Estimates, from a fitted model

For each compound: ML-estimated band gap [electronvolts]; ML-estimated dielectric constant; ML-estimated bulk modulus [GPa]
Ba$_{2}$SiSe$_{2}$S$_{1.94}$O$_{0.06}$: 3.29, 11.5, 34.8
Zn$_{0.96}$Mn$_{0.04}$Te: 2.29, 10.3, 49.7
CsMgGa0.6Al0.4F6: 9.14, 6.2, 49.5
In$_{0.96}$Tb$_{0.04}$VO$_{4}$: 3.31, 9.4, 102
Sc0.15Fe2.44Al0.24O4: 2.19, 19.9, 196
SrRbPS$_{4}$: 3.89, 8.8, 22.5
BaPd$_{2.4}$Pt$_{0.6}$Se$_{4}$ (Pm$\bar{3}$n, No. 223): 0.53, 15.2, 75
C0.63B0.37: 1.62, 8.5, 164
WRhNdO$_{6}$: 2.02, 18.0, 146
Cs$_{2}$ZnSn$_{2.7}$P$_{0.3}$Se$_{8}$: 2.05, 9.5, 18.7
CaNa$_{2}$Se$_{2}$O$_{8}$: 4.80, 8.3, 43.8
Ba$_{3}$Te$_{3}$ClO$_{8}$: 3.71, 11.0, 41.7
Y$_{0.47}$Al$_{0.53}$N: 3.77, 16.8, 149
Al$_{2}$Cu$_{3}$O$_{5}$Br$_{2}$: 2.16, 6.6, 48.2
NiGa$_{2}$H$_{8}$: 4.71, 7.5, 15.3
Cs9Li3Nd3B7O21: 5.22, 9.6, 48.8
InHg$_{4}$As$_{2.92}$Br$_{3.08}$: 1.69, 17.4, 26.7
Pr3MoI0.9Cl2.1O6: 2.66, 15.4, 76
CsSr$_{0.94}$Eu$_{0.06}$AsS$_{3}$ (P2$_{1}$/c, No. 14): 2.15, 9.6, 22.9
CdBaSe$_{2}$ (Pmc2$_{1}$, No. 26): 2.26, 13.6, 40.9
Ga$_{1.43}$Se$_{0.15}$Sb$_{0.57}$: 0.66, 21.7, 54
Zn$_{0.8}$Cd$_{2.2}$P$_{2}$: 0.87, 21.4, 65
MgGeAs2: 1.49, 12.2, 63
NiLa$_{2}$AsO$_{6}$: 2.69, 17.9, 152